Output of a DFT surrogate for real and hypothetical materials.

Compound & Symmetry & System & Theory & Remark & Result \\
\hline
orthorhombic Ag$_2$Cs$_2$SiS$_4$ & Fddd & Ag vacancy ($\mathrm{V_{Ag}}$) diffusion, ion charge: 1, path: the easiest & ML-HSE06 on a learned potential's paths & - & migration energy barrier 0.8 eV \\
glassy MoSiCO (atomic ratio Mo:Si:C:O = 33:30:23:14, density 2.773 g/cm³) & - & - & ML-r2SCAN+rVV10 & a learned potential made the glass & elastic modulus 221 GPa \\
triclinic Pb$_2$Mn$_4$SF$_{20}$ & P1 & - & ML-GW (G0W0 from r2SCAN) & - & predicted energy band gap 4.1 eV \\
ZnWO$_4$(010)/Co(0001) interface & - & - & ML-r2SCAN+rVV10 with HSE06 band edges & - & n-type Schottky barrier 0.6 eV \\
RuO$_2$(100)/Pb(001) interface & - & - & ML-r2SCAN+rVV10 & this method failed a lab check & ideal work of separation 1.2 J m⁻² \\
Bi3LaS6 & R-3 & Bi and La on each other's sites, charge: 0 & ML-r2SCAN+rVV10 & - & total energy change on exchanging the positions of two nearby atoms 0.0 eV \\
orthorhombic Zn$_5$Ir$_5$Y$_2$ & Pmm2 & - & ML-HSE06 & - & predicted energy band gap 0.0 eV \\
orthorhombic AlNaK$_2$Sb$_2$ & Cmce & (001) facet, from the bulk band edges & ML-r2SCAN+rVV10 & - & ionisation energy 3.1 eV \\
K2NaYCl6 & P21/c & Mg on Y's site & an ML model of the study of a defect (r2SCAN+rVV10, against HSE06's band edges) & further charges may be stable & formation energy of the defect with the Fermi level at mid-gap, under growth conditions that favour it -0.2 eV \\
Sb$_2$AsS$_2$(20$\bar{1}$) (C2/m) deposited on NaNO$_3$(0001) (R$\bar{3}$c) & - & - & ML-r2SCAN+rVV10 with HSE06 band edges & - & valence band step from NaNO$_3$ to Sb$_2$AsS$_2$ 3.6 eV \\
trigonal CrLaTeSe$_6$ & P$\bar{3}$1c & (10$\bar{1}$2) facet, from the bulk band edges & ML-HSE06 & - & ionisation energy 5.7 eV \\
tetragonal Pt$_2$CaAsP & I4mm & - & ML-r2SCAN & - & bulk modulus B 122 GPa \\
Ag$_3$Sn(100) (Pmmn) on a Pd$_{16}$S$_7$(110) (I$\bar{4}$3m) substrate & - & - & ML-r2SCAN+rVV10 & this method failed a lab check & ideal work of separation 2.3 J m⁻² \\
Nb4Cr2FeBe6 & R-3m & - & ML-r2SCAN & - & bulk modulus B 151 GPa \\
rhombohedral Al$_3$Tl$_2$RbF$_{12}$ & R$\bar{3}$m & - & ML-r2SCAN & without LO-TO splitting & ω$_{max}$(Γ) 682 cm^-1 \\
glassy Si–Ba–Al–O–N (33.1 at.% Si, 6.3 at.% Ba, 2.5 at.% Al, 21.5 at.% O and 36.6 at.% N) & - & - & ML-r2SCAN+rVV10 & a learned potential made the glass & formation energy per atom -1.8 eV per atom \\
orthorhombic BiCs$_3$O$_4$ & Pnma & - & ML-HSE06 & - & predicted energy band gap 3.4 eV \\
trigonal Bi$_2$CuCl$_7$ & P$\bar{3}$ & - & ML-r2SCAN+D4 & - & heat of formation -1.0 eV per atom \\
ZrH–c-BN(110) interface & - & - & ML-r2SCAN & - & interfacial energy 2.2 J m⁻² \\
ZnS$_{1-x}$Se$_x$ (x = 0.8125)/Al$_x$Ga$_{1-x}$As (x = 0.8125), pseudomorphic on GaAs(001) & - & - & ML-HSE06 with spin–orbit coupling & this method failed a lab check & conduction band step from ZnS$_{0.1875}$Se$_{0.8125}$ to Al$_{0.8125}$Ga$_{0.1875}$As 0.2 eV \\
cubic ordered GaSb$_{0.875}$As$_{0.125}$ & F$\bar{4}$3m & - & ML-r2SCAN+rVV10 & - & modulus of elasticity in shear 35 GPa \\
trigonal SiAg$_{10}$Sb$_3$Te$_4$Se$_9$ & P$\bar{3}$ & - & ML-r2SCAN+rVV10 & - & ħω_p 1.5 eV \\
glassy AlS (atomic ratio Al:S = 22:78) & - & - & ML-HSE06 & a learned potential made the glass & predicted band gap (tail states excluded) 2.9 eV \\
triclinic Mn$_3$Ca$_4$AsO$_{12}$ & P$\bar{1}$ & - & ML-r2SCAN+U & - & predicted energy band gap 0.3 eV \\
InAs$_{1-x}$Sb$_x$ (x = 0.0625)/Hg$_{0.1875}$Mg$_{0.8125}$S$_{0.6875}$Se$_{0.3125}$, pseudomorphic on GaAs(001) & - & - & ML-HSE06 with spin–orbit coupling & this method failed a lab check & conduction band step from InAs$_{0.9375}$Sb$_{0.0625}$ to Hg$_{0.1875}$Mg$_{0.8125}$S$_{0.6875}$Se$_{0.3125}$ 0.6 eV \\
tetragonal HfNa$_8$Sb$_4$ & I4/mmm & - & ML-HSE06 & - & predicted energy band gap 1.5 eV \\
tetragonal Sn$_6$Co$_8$Al$_4$Y$_3$Li$_6$ & I4$_1$/amd & (100) facet & ML-RPBE & - & CO adsorption energy using the revised PBE functional of Hammer, Hansen and Nørskov -1.9 eV \\
rhombohedral CaGe$_3$Co$_4$O$_{14}$ & R$\bar{3}$m & - & ML-r2SCAN & - & bulk modulus B 224 GPa \\
Hf2ScAl5Si2C & P4/mmm & (112) surface & ML-r2SCAN & - & workfunction 4.1 eV \\
Sc2AlSb3O12 & R-3m & - & ML-r2SCAN+U & - & direction-averaged coefficient of linear thermal expansion (CLTE) at 300 K 5 10⁻⁶/K \\
CdIn15O24 & R-3 & - & ML-r2SCAN & - & heat of formation -1.7 eV per atom \\
orthorhombic ScMnTc$_3$Ge$_2$W & Pmm2 & - & ML-r2SCAN & - & modulus of elasticity in shear 92 GPa \\